# Neural-network predictions (not simulated directly)

amorphous Fe55Al24Nb17Ge4 was studied in ML-r2SCAN meta-GGA (remark: a learned potential made the glass; the modulus is about 15% above a fully relaxed glass's), where its Young's modulus equals 136 GPa. The (010) face of orthorhombic Al₂Mo₃O₁₂ was studied in ML-r2SCAN meta-GGA, where its surface energy equals 0.66 J/m2. Mg5O2(NbO4)2 (P-1) was studied in ML-r2SCAN+U, where its shear modulus equals 66 GPa. Within ML-r2SCAN meta-GGA, the (201) surface of Ba2GaSbS2 (Pnma) is found to have a surface energy of 0.45 J/m2. Within ML-r2SCAN+rVV10 with HSE06 band edges, Im-3m Mo(110) on R-3m Ba3Nb2O8(01-12) (remark: this method failed a lab check) is found to have an electron barrier of 1.88 eV. Within ML-r2SCAN+rVV10, an Al(001)/HfN(001) stack (remark: this method failed a lab check) is found to have a work of separation of 2.12 J/m². Within ML-r2SCAN meta-GGA, LiAuGa (R3) is found to have a shear modulus of 25.1 GPa. Within ML-GW (G0W0@r2SCAN), ClGaO₂Sr (C2/m) is found to have an estimated band gap of 6.43 eV. Within ML-r2SCAN meta-GGA, YLaZrO5 (P21) is found to have an estimated band gap of 4.49 eV. Within ML-r2SCAN+rVV10, an orthorhombic Pd₃Te₂(010)/trigonal Sb₂Te(0001) stack (remark: this method failed a lab check) is found to have a work of separation of 1.00 J/m². The B_Ba–Ba_B double antisite in BBa (Cmcm) (charge: 0) was studied in ML-r2SCAN meta-GGA, where its energy to exchange two nearby atoms equals 5.31 eV. Within ML-r2SCAN meta-GGA, Ca₃La₃MgNi₂ (P6̄2m) is found to have a plasma frequency of 2.25 eV.